Surrogate-model predictions

CuS$_{2}$(100) grown on WN(0001)
functional: ML-r²SCAN+rVV10
work of separation: 3.7 J/m^2

TiIr$_{3}$(100) grown on Sr$_{2}$In$_{2}$O$_{5}$(100)
functional: ML-r²SCAN+rVV10
remark: this method failed a lab check: work of separation
work of separation: 3 J/m^2

P-4m2 CdZnTe2(112) [zincblende (110)] on Fm-3m KCl(110)
functional: ML-r²SCAN+rVV10
work of separation: 0.5 J/m^2

Co$_{2}$MnSi(211) grown on tetragonal YSi$_{2}$(103)
functional: ML-r²SCAN+rVV10
work of separation: 3 J/m^2

KHgF$_{3}$(110) grown on InGaP$_{2}$(112) [zincblende (110)]
functional: ML-r²SCAN+rVV10
work of separation: 1.6 J/m^2

SrMg(111) grown on ferroelectric orthorhombic HfO$_{2}$(210)
functional: ML-r²SCAN+rVV10
remark: this method failed a lab check: work of separation
work of separation: 1.7 J/m^2

R-3m RbHoO2(0001) on P63/mmc MoSe2(0001)
functional: ML-r²SCAN+rVV10
work of separation: 0.3 J/m^2

BaPd(111) grown on Ca$_{2}$Sn(001)
functional: ML-r²SCAN+rVV10
remark: this method failed a lab check: work of separation
work of separation: 1.1 J/m^2